Surrogate-model predictions

the MgS(100)/PbTe(100) interface was studied in ML-estimated r2SCAN+rVV10, where its work of separation equals 0.34 J/m2.
the Ni3Sn4(001)/NiB(111) interface was studied in ML-estimated r2SCAN+rVV10, where its work of separation equals 2.33 J/m2.
the NbIr3(110)/Ba3SnO(110) interface was studied in ML-estimated r2SCAN+rVV10, where its work of separation equals 2.12 J/m2.
Within ML-estimated r2SCAN+rVV10, the NiS(11-20)/Ti3B4(001) interface is found to have a work of separation of 3 J/m2.
Within ML-estimated r2SCAN+rVV10, P63/mmc Cr2AlC(0001) on P21/c Mg3P2O8(011) (remark: this method failed a lab check: work of separation) is found to have a work of separation of 0.81 J/m2.
P63/mmc Tc(0001) on R-3c NdAlO3(10-11) was studied in ML-estimated r2SCAN+rVV10 (remark: this method failed a lab check: work of separation), where its work of separation equals 1.24 J/m2.
I41md NbAs(101) on P-6m2 MoC(10-10) was studied in ML-estimated r2SCAN+rVV10, where its work of separation equals 3.46 J/m2.
Within ML-estimated r2SCAN+rVV10, the Mo2GaC(0001)/SnTe(100) interface (remark: this method failed a lab check: work of separation) is found to have a work of separation of 2.95 J/m2.